Neural-network predictions for known or invented materials

compound & theory & remark & result \\
\hline
TiPtSn(110)/lanthanum zirconate (110) interface & ML-r²SCAN+rVV10 with HSE06 band edges & - & E$_{v}$(TiPtSn) - E$_{v}$(La$_{2}$Zr$_{2}$O$_{7}$) 3.40 eV \\
silica(101) (P4$_{1}$2$_{1}$2)/barium orthovanadate (0001) interface & ML-r²SCAN+rVV10 with HSE06 band edges & - & E$_{v}$(SiO$_{2}$) - E$_{v}$(Ba$_{3}$V$_{2}$O$_{8}$) -3.79 eV \\
C2/m Zn2V2O7(110) on R-3m UO2F2(0001) & ML-r²SCAN+rVV10 with HSE06 band edges & - & E$_{v}$(Zn$_{2}$V$_{2}$O$_{7}$) - E$_{v}$(UO$_{2}$F$_{2}$) 1.06 eV \\
lanthanum oxyorthosilicate (010)/barium sulfide (100) interface & ML-r²SCAN+rVV10 with HSE06 band edges & - & E$_{v}$(La$_{2}$SiO$_{5}$) - E$_{v}$(BaS) -1.70 eV \\
indium germanate (110)/Sr$_{3}$BiN(100) interface & ML-r²SCAN+rVV10 with HSE06 band edges & - & E$_{v}$(In$_{2}$Ge$_{2}$O$_{7}$) - E$_{v}$(Sr$_{3}$BiN) -4.01 eV \\
cubic germanium telluride (100)/lanthanum oxytelluride (101) interface & ML-r²SCAN+rVV10 with HSE06 band edges & - & E$_{v}$(GeTe) - E$_{v}$(La$_{2}$O$_{2}$Te) 0.05 eV \\
Fm-3m HfO2(111) on P213 ZrOS(100), fit 2 & ML-r²SCAN+rVV10 with HSE06 band edges & - & E$_{v}$(HfO$_{2}$) - E$_{v}$(ZrOS) -1.51 eV \\
antimony telluride (0001)/germanium(111) interface & ML-r²SCAN+rVV10 with HSE06 band edges & - & E$_{v}$(Sb$_{2}$Te$_{3}$) - E$_{v}$(Ge) -0.17 eV \\
F-43m AgI(111)B on F-43m InP(110) & ML-r²SCAN+rVV10 with HSE06 band edges & - & E$_{v}$(AgI) - E$_{v}$(InP) -0.29 eV \\
Sr$_{3}$GeO(100)/neodymium oxybromide (001) interface & ML-r²SCAN+rVV10 with HSE06 band edges & 4f levels left out & E$_{v}$(Sr$_{3}$GeO) - E$_{v}$(NdOBr) 4.98 eV \\
KPrS$_{2}$(10-14)/magnesium iodide (0001) interface & ML-r²SCAN+rVV10 with HSE06 band edges & 4f levels left out & E$_{v}$(KPrS$_{2}$) - E$_{v}$(MgI$_{2}$) 1.51 eV \\
aluminum antimonide (100)/SrP(10-10) interface & ML-r²SCAN+rVV10 with HSE06 band edges & - & E$_{v}$(AlSb) - E$_{v}$(SrP) 0.18 eV \\
Fm-3m GeTe(100) on Fm-3m LiF(100) & ML-r²SCAN+rVV10 with HSE06 band edges & - & E$_{v}$(GeTe) - E$_{v}$(LiF) 5.06 eV \\
Ca$_{4}$P$_{2}$O(101)/yttrium phosphate (100) interface & ML-r²SCAN+rVV10 with HSE06 band edges & - & E$_{v}$(Ca$_{4}$P$_{2}$O) - E$_{v}$(YPO$_{4}$) 4.38 eV \\
silver bromide (100)/Ba$_{3}$As$_{2}$O$_{8}$(0001) interface & ML-r²SCAN+rVV10 with HSE06 band edges & - & E$_{v}$(AgBr) - E$_{v}$(Ba$_{3}$As$_{2}$O$_{8}$) 1.63 eV \\
potassium azide (100)/magnesium silicide (111) interface & ML-r²SCAN+rVV10 with HSE06 band edges & - & E$_{v}$(KN$_{3}$) - E$_{v}$(Mg$_{2}$Si) -3.94 eV \\
Pnma MoO3(100) on Fm-3m SrTe(100) & ML-r²SCAN+rVV10 with HSE06 band edges & - & E$_{v}$(MoO$_{3}$) - E$_{v}$(SrTe) -2.89 eV \\
tetragonal hafnium oxide (100)/silicon diselenide (010) interface & ML-r²SCAN+rVV10 with HSE06 band edges & - & E$_{v}$(HfO$_{2}$) - E$_{v}$(SiSe$_{2}$) -0.43 eV \\
sodium bromide (100)/bismuth telluride (0001) interface, lattice match 2 & ML-r²SCAN+rVV10 with HSE06 band edges & - & E$_{v}$(NaBr) - E$_{v}$(Bi$_{2}$Te$_{3}$) -1.56 eV \\
bismuth oxyselenide (101)/lanthanum bromide (10-10) interface & ML-r²SCAN+rVV10 with HSE06 band edges & - & E$_{v}$(Bi$_{2}$O$_{2}$Se) - E$_{v}$(LaBr$_{3}$) 2.58 eV \\
trigonal silica(10-10)/tin selenide (010) (Cmcm) interface & ML-r²SCAN+rVV10 with HSE06 band edges & - & E$_{v}$(SiO$_{2}$) - E$_{v}$(SnSe) -4.16 eV \\
Ba$_{4}$Ta$_{2}$O$_{9}$(10-12)/lanthanum oxybromide (001) interface & ML-r²SCAN+rVV10 with HSE06 band edges & - & E$_{v}$(Ba$_{4}$Ta$_{2}$O$_{9}$) - E$_{v}$(LaOBr) 1.55 eV \\
Mg$_{3}$Nb$_{6}$O$_{11}$(11-20)/barium stannate (100) interface & ML-r²SCAN+rVV10 with HSE06 band edges & - & E$_{v}$(Mg$_{3}$Nb$_{6}$O$_{11}$) - E$_{v}$(BaSnO$_{3}$) 2.95 eV \\
F-43m AlAs(110) on Pnma GeS(100) & ML-r²SCAN+rVV10 with HSE06 band edges & - & E$_{v}$(AlAs) - E$_{v}$(GeS) -0.16 eV \\
zinc orthostannate (001) [spinel (100)]/strontium selenide (100) interface & ML-r²SCAN+rVV10 with HSE06 band edges & - & E$_{v}$(Zn$_{2}$SnO$_{4}$) - E$_{v}$(SrSe) -1.62 eV \\
R-3m Tl2O(0001) on P63/mmc MoS2(0001) & ML-r²SCAN+rVV10 with HSE06 band edges & - & E$_{v}$(Tl$_{2}$O) - E$_{v}$(MoS$_{2}$) 0.42 eV \\
zinc telluride (110)/cesium hexachloropalladate(IV) (110) (Fm-3m) interface & ML-r²SCAN+rVV10 with HSE06 band edges & - & E$_{v}$(ZnTe) - E$_{v}$(Cs$_{2}$PdCl$_{6}$) 2.01 eV \\
R3m RbIO3(11-20) on Pm-3m RbAu(110) & ML-r²SCAN+rVV10 with HSE06 band edges & - & E$_{v}$(RbIO$_{3}$) - E$_{v}$(RbAu) -3.11 eV \\
AgScSe$_{2}$(10-10)/zinc telluride (110) interface & ML-r²SCAN+rVV10 with HSE06 band edges & - & E$_{v}$(AgScSe$_{2}$) - E$_{v}$(ZnTe) 0.05 eV \\
tetragonal zirconia(001)/magnesium cyanamide (01-12) interface & ML-r²SCAN+rVV10 with HSE06 band edges & - & E$_{v}$(ZrO$_{2}$) - E$_{v}$(MgCN$_{2}$) -1.80 eV \\
Pnma ThS2(100) on Fd-3m NiAl2O4(100) & ML-r²SCAN+rVV10 with HSE06 band edges & - & E$_{v}$(ThS$_{2}$) - E$_{v}$(NiAl$_{2}$O$_{4}$) 1.43 eV \\
R-3c TeO3(01-12) on R-3 MgPdF6(01-12) & ML-r²SCAN+rVV10 with HSE06 band edges & - & E$_{v}$(TeO$_{3}$) - E$_{v}$(MgPdF$_{6}$) 0.56 eV \\